Estimates for ideal, clean interfaces

compound; method; remark; work of separation [J/m^2]
Cmcm CrB(111) on R-3m YOF(0001); ML-predicted r²SCAN+rVV10; this method failed a lab check: work of separation; 0.5
Hf₃AlN(001) [Cmcm]/tin(100) [I4₁/amd] interface; ML-predicted r²SCAN+rVV10; -; 2.5
Nb₅Te₄(110) [I4/m]/sodium chloride (100) [Fm3̄m] interface; ML-predicted r²SCAN+rVV10; this method failed a lab check: work of separation; 0.2
copper niobium sulfide (110) [P4̄3m]/RbDyO₂(101̄4) [R3̄m] interface; ML-predicted r²SCAN+rVV10; -; 0.9
P4/mmm CoPt(100) on Pnma Cr3C2(001); ML-predicted r²SCAN+rVV10; -; 5
hafnium digermanide (010) [Cmcm]/hexaindium heptasulfide (001) [P2₁/m] interface; ML-predicted r²SCAN+rVV10; this method failed a lab check: work of separation; 1.4
gallium arsenide (111)B [F4̄3m]/potassium peroxide (111) [Cmce] interface; ML-predicted r²SCAN+rVV10; -; 0.9
YbPd(110) [Pm3̄m]/copper(II) sulfide (0001) [P6₃/mmc] interface; ML-predicted r²SCAN+rVV10; -; 2.5
Ir(001) on YF3(111) (β-YF3 structure); ML-predicted r²SCAN+rVV10; this method failed a lab check: a work of adhesion's change between two substrates; 0.7
niobium digermanide (101̄0) [P6₂22]/La₄O₄Se₃(110) [Amm2] interface; ML-predicted r²SCAN+rVV10; this method failed a lab check: work of separation; 1.7
copper monotelluride (001) [Pmmn]/tantalum disilicide (0001) [P6₄22] interface; ML-predicted r²SCAN+rVV10; -; 1.2
LaCu₂(101̄0) [P6/mmm]/sodium fluoride (100) [Fm3̄m] interface; ML-predicted r²SCAN+rVV10; this method failed a lab check: work of separation; 0.4
strontium(001) on top of Ca-terminated orthorhombic perovskite-type calcium titanate (010); ML-predicted r²SCAN+rVV10; this method failed a lab check: a work of adhesion's change between two substrates; 0.7
trimolybdenum silicide (110) [Pm3̄n]/tin dioxide (110) [P4₂/mnm] interface; ML-predicted r²SCAN+rVV10; this method failed a lab check: work of separation; 2.7
praseodymium hexaboride (111) [Pm3̄m]/potassium hexafluorosilicate (111) [Fm3̄m] interface; ML-predicted r²SCAN+rVV10; this method failed a lab check: work of separation; 0.4
molybdenum digermanide (001) [Pnma]/scandium disilicate (010) [C2/m] interface; ML-predicted r²SCAN+rVV10; this method failed a lab check: work of separation; 1.3
MnPd(101) [P4/mmm]/chromium(100) [Im3̄m] interface; ML-predicted r²SCAN+rVV10; -; 3.3
xenon(100) [Fm3̄m]/scandium(III) telluride (001) [Fddd] interface; ML-predicted r²SCAN+rVV10; -; 0.2
copper(111) [Fm3̄m]/germanium dioxide (100) [P4₂/mnm] interface; ML-predicted r²SCAN+rVV10; this method failed a lab check: work of separation; 0.7
TbMg(100) [Pm3̄m]/molybdenum(100) [Im3̄m] interface; ML-predicted r²SCAN+rVV10; -; 3.3
copper diselenide (010) [Pnnm]/silver subfluoride (011̄1) [P3̄m1] interface; ML-predicted r²SCAN+rVV10; -; 0.8
thallium(0001) on top of rock salt-type zirconium nitride (110); ML-predicted r²SCAN+rVV10; this method has passed no lab check, and failed one on pairs that react; 1.6
Nb₃Se₄(101̄0) [P6₃/m]/germanium monosulfide (001) [Pnma] interface; ML-predicted r²SCAN+rVV10; this method failed a lab check: work of separation; 1
P63/mmc Re(10-11) on F-43m CuCl(110); ML-predicted r²SCAN+rVV10; this method failed a lab check: work of separation; 1.9